Output of a DFT surrogate for materials that may not exist (not calculations)

Al$_{3}$La in contact with SiO$_{2}$ | ML-r²SCAN (remark: a learned potential made the glass) | W$_{sep}$ (unrelaxed) 1.5 J m-2
crystalline CuNi in contact with Al$_{2}$O$_{3}$ | ML-r²SCAN (remark: a learned potential made the glass) | W$_{sep}$ (unrelaxed) 1.1 J m-2
Os$_{3}$Mg in contact with HfO$_{2}$, with 4.5 O/nm² at the interface | ML-r²SCAN (remark: a learned potential made the glass) | W$_{sep}$ (unrelaxed) 3.5 J m-2
Sr$_{3}$Cr in contact with SiO$_{2}$ | ML-r²SCAN (remark: a learned potential made the glass) | W$_{sep}$ (unrelaxed) 3.1 J m-2